ML estimates (not first-principles results):

We ran ML-DFT-r2SCAN on a (01-12)-oriented surface of Ba12PtSn6 (R-3, No. 148) and found that its work function is 2.29 eV.

We ran ML-DFT-r2SCAN on Y8Ge5As (I-4, No. 82) and found that its plasma energy is 1.50 eV.